Approximate values: calculated results with some random noise added.

The highest transition-state energy among solute hops that approximate HSE06 hybrid DFT assigns to vacancy-assisted diffusion of substitutional S on O sites in TiO2 (P4_2/mnm, rutile, q = +2) is 0.81 eV.
The highest transition-state energy among solute hops obtained with approximate HSE06 hybrid DFT for vacancy-assisted diffusion of substitutional Zr on Ti sites in TiO2 (I4_1/amd, anatase, q = -4) (remark: The r2SCAN search in 96 sites also met a path whose top is at only about 2.0 eV) is 2.60 eV.
For Sr migration by the vacancy mechanism in HfO2 (Pca21, polar orthorhombic, on Hf's site, paired with a vacancy of Hf, charge -6), the approximate r2SCAN meta-GGA highest transition-state energy among solute hops is about 2.4 eV.
The approximate HSE06 hybrid DFT value of the highest transition-state energy among solute hops for vacancy-assisted diffusion of substitutional Mg on Zr sites in ZrO2 (P2_1/c, monoclinic, q = -6) (remark: The guest and the vacancy have formal charges of one sign, so they may repel, and be kept together only by the definition) is 1.25 eV.
For vacancy-assisted diffusion of substitutional Hf on Ti sites in TiO2 (P4_2/mnm, rutile, q = -4), we find the approximate r2SCAN meta-GGA highest transition-state energy among solute hops to be 2.54 eV.
In this work, the highest transition-state energy among solute hops for Ge migration by the vacancy mechanism in TiO2 (P42/mnm, rutile, on Ti's site, paired with a vacancy of Ti, charge -4) at the approximate r2SCAN meta-GGA level is about 1.83 eV.
For vacancy-assisted diffusion of substitutional Al on Ta sites in Ta (Im-3m, bcc), the approximate r2SCAN meta-GGA highest transition-state energy among solute hops is 0.93 eV.
According to approximate HSE06 hybrid DFT, the highest transition-state energy among solute hops for Sn migration by the vacancy mechanism in Al2O3 (R-3c, corundum, on Al's site, paired with a vacancy of Al, charge -2) (remark: 1 of the search's elastic bands or relaxations gave no result, which could hide a lower path) equals 1.55 eV.
For Ge migration by the vacancy mechanism in SiC (F-43m, 3C, on Si's site, paired with a vacancy of Si, charge -1, unpaired electrons: 3) (remark: If the spin changes on the way, to 1 unpaired electrons, the barrier in r2SCAN could be as low as 3.52 eV; If the spin changes on the way, to 1 unpaired electrons, the barrier in HSE06 could be as low as 3.47 eV), the highest transition-state energy among solute hops at the approximate HSE06 hybrid DFT level of theory is about 4.10 eV.
For the highest transition-state energy among solute hops for vacancy-assisted diffusion of substitutional Sn on Ga sites in GaAs (q = -2), the approximate r2SCAN meta-GGA value is about 1.85 eV.
Next is vacancy-assisted diffusion of substitutional S on O sites in HfSiO4 (I4_1/amd, zircon-type, q = 0) (remark: At the highest saddle the closed shell isn't the lowest electronic state), where approximate HSE06 hybrid DFT puts the highest transition-state energy among solute hops at 3.65 eV.
For the highest transition-state energy among solute hops for vacancy-assisted diffusion of substitutional Sc on In sites in InP (q = -3), the approximate r2SCAN meta-GGA value is 0.68 eV.
For N migration by the vacancy mechanism in ZnS (F-43m, zinc-blende, on S's site, paired with a vacancy of S, charge +1), the highest transition-state energy among solute hops expected from approximate HSE06 hybrid DFT is 3.12 eV.
